A fitted model's guesses for materials that may not exist.

[ML-r²SCAN] Lu3Al3Co2Ge7 (Cm): reflectivity at the dip = 49.8 %